Approximate values from a learned model for possibly hypothetical materials

compound	symmetry	theory	vibrational free energy (200 K) [meV/atom]
Cu₂Fe₃SbS₈	R3̄m	ML-r2SCAN	22
Ca₄Eu₂Sn₃O₆F₆	C2/c	ML-r2SCAN	28
PrBS₃	Pca2₁	ML-r2SCAN	38
BaAm(YO₃)₂	C2/c	ML-r2SCAN	37
AgNiVO₄	Cmcm	ML-r2SCAN	48
SiBi₂Te₄Se	P1̄	ML-r2SCAN+rVV10	-20
CsKS	Pnma	ML-r2SCAN+rVV10	-20
bismuth sulfide	Pnma	ML-r2SCAN+rVV10	-2
SnGeSb	Pm	ML-r2SCAN+rVV10	-12
La₄O₄Se₃	Amm2	ML-r2SCAN	18
AuYS3	Pnma	ML-r2SCAN	13
Mg₅C₂O₈F₂	P2₁/c	ML-r2SCAN	87
BaBi₂WO₇	P1̄	ML-r2SCAN	36
Y₃Al₂Si₂	Immm	ML-r2SCAN	21
ordered SrSi₀.₅Ge₀.₅AsP	P1̄	ML-r2SCAN	12
HfSnO₄	P2/c	ML-r2SCAN	59
strontium iodate	C2/c	ML-r2SCAN	42
Li₂Er₂B₂SeO₁₀	P2₁/c	ML-r2SCAN	81
Ca₂AcCuS₄	Cmcm	ML-r2SCAN	11
Cd₁₆PdTe₁₆	R3m	ML-r2SCAN	-26
distrontium silicide	Fm3̄m	ML-r2SCAN	-8
SmNa₃Si₄O₁₂	Im3̄	ML-r2SCAN+U	77
Ba3CoN3	P63/m	ML-r2SCAN	19
Ba₂ScIrO₆	Fm3̄m	ML-r2SCAN	43
Cs₂BaSnO₄	P1̄	ML-r2SCAN+U	12
BaPuWO₆	P4₂nm	ML-r2SCAN+U	43
MnC12O4I8Se2Cl2	P-1	ML-r2SCAN+rVV10	59
SrCaPb	Pnma	ML-r2SCAN	-21
ordered Cd₀.₂₅Mg₀.₇₅S	Pmn2₁	ML-r2SCAN	25
YMgAuO3	P-1	ML-r2SCAN	43
K₅CoO₂Te	P4/mmm	ML-r2SCAN	-1
MgPt₅	P6₃22	ML-r2SCAN	-3